Mg1 Se8 V4 [P-3m1] | ML-DFT (r2SCAN) | plasma frequency 0.98 eV
amorphous Si-La-O-N (cation ratio Si:La = 71:29, N/(N+O) = 0.6) | ML-DFT (r2SCAN) (remark: a learned potential made the glass) | static dielectric constant 13.6